Rough figures, taken from calculations and perturbed at random.

Going by approximate HSE06 + spin-orbit coupling, the conduction-band edge of Ge above that of ZnS$_{0.1875}$Se$_{0.8125}$ for a ZnSSe (81.25% Se)/germanium heterostructure, (110) orientation, at the in-plane lattice constant of Ge (remark: this method failed a lab check: barrier for electrons) should be 0.14 eV.
In the approximate r2SCAN meta-GGA description of a C atom occupying a N lattice site neighboring a C atom occupying a N lattice site in wurtzite AlN, the metastable transition level ε(2+/+) measured from the VBM is 0.9 eV.
For a system consisting of a Sn atom occupying a Ge lattice site neighboring a Ge monovacancy in zincblende SiGe (ordered alloy) (remark: Sn_Ge–v_Ge(0) can rearrange into a lower defect), the approximate r2SCAN meta-GGA lowest obtained energy ΔE$_{min}$ at 5.55 Å defect spacing and charge 0, measured from the closest-pair configuration is 0.19 eV.
The predicted lowest obtained energy ΔE$_{min}$ at 4.98 Å defect spacing and charge +2, measured from the closest-pair configuration for a F atom occupying an O lattice site neighboring a Hf atom occupying an In lattice site in c-In$_{2}$O$_{3}$, using approximate r2SCAN meta-GGA, is about -0.10 eV.
In this work, the transition level ε(0/-) measured down from the CBM for a F atom occupying an O lattice site neighboring an O monovacancy in baddeleyite-type HfO$_{2}$ at the approximate HSE06 hybrid DFT level is about 0.83 eV.
Approximate HSE06 hybrid DFT transition level ε(+/0) measured down from the CBM for an Y atom occupying a Zr lattice site neighboring an Y atom occupying a Zr lattice site in monoclinic ZrHfO$_{4}$ (Pc, ordered alloy) (remark: the host may rearrange around Y_Zr–Y_Zr(+1)): 4.67 eV.
Going by approximate PBE0, the transition level ε(7+/5+) measured from the VBM for a C atom occupying an O lattice site neighboring a N atom occupying an O lattice site in monoclinic ZrHfO$_{4}$ (Pc, ordered alloy) (remark: the host may rearrange around C_O–N_O(+7); C_O–N_O(+7) may not be converged; C_O–N_O(+5) may not be converged; a level of C_O–N_O may be missing) should be about 1.36 eV.
The short answer is that the approximate r2SCAN meta-GGA segregation energy E$_{seg}$ from the Al$_{0.5}$Ga$_{0.5}$As interior for Sb in place of As at the interface of Al0.5Ga0.5As on GaAs(001) (0.78×10¹⁴ per cm²) is about -0.14 eV.
